{"formula": "largely disordered Y3W/a-HfO2, with 7 interfacial O atoms per nm²", "xc": "ML-DFT-r2SCAN", "remark": "a learned potential made the glass; this method failed a lab check", "effective work function [eV]": 3.3}
{"formula": "Ni4YP2", "sg": "P4_2/mnm, No. 136", "xc": "ML-DFT-r2SCAN", "mean linear thermal expansion at 300 K [ppm/K]": 11}
{"formula": "(11-20) Ga2TbSi2 surface", "sg": "P-3m1, No. 164", "xc": "ML-r²SCAN+rVV10", "work function [eV]": 4.3}
{"formula": "MnEr2La6Se13", "sg": "P1, No. 1", "xc": "ML-DFT-r2SCAN", "electronic permittivity by r2SCAN": 7.7}
{"formula": "Cd0.75Mg0.25S0.875Se0.125/Cd0.6875Mg0.3125S0.1875Se0.8125 on Ge(110)", "xc": "ML-HSE06 + SOC", "remark": "this method failed a lab check", "hole barrier from the first layer into the second [eV]": -0.5}
{"formula": "single-layer InSe supported on IrTe2", "xc": "ML-r²SCAN+rVV10", "unrelaxed work of separation [J/m²]": 0.3}
{"formula": "(0001) In3Bi3S8 surface", "sg": "R-3m, No. 166", "xc": "ML-r²SCAN+rVV10", "surface energy [J/m²]": 0.2}
{"formula": "film of Sr(001) on thortveitite-structured Y2Si2O7(110)", "xc": "ML-r²SCAN+rVV10", "remark": "this method failed a lab check", "work of separation [J/m²]": 0.8}
{"formula": "amorphous SiO2/HfO2 interface modified by an oxide layer of 75 at.% Sm and 25 at.% Bi on a cation basis", "xc": "ML-DFT-r2SCAN", "remark": "a learned potential made the glass; this method failed a lab check; the HfO2 is largely crystalline", "threshold shift [V]": -0.60}
{"formula": "SnSb2Te4(0001)/InN(10-10) interface", "xc": "ML-r²SCAN+rVV10 with HSE06 band edges", "valence offset (film less substrate) [eV]": 1.1}
{"formula": "Fm-3m CaTe(100) on P4mm PbTiO3(100)", "xc": "ML-r²SCAN+rVV10 with HSE06 band edges", "valence offset (film less substrate) [eV]": 2.3}
{"formula": "Ge6SiO8", "sg": "P6_3mc, No. 186", "case": "C at the O position (CO)", "xc": "ML-r²SCAN with HSE06 band edges", "remark": "further charges may be stable", "transition level above valence band (0/-1) [eV]": 1.1}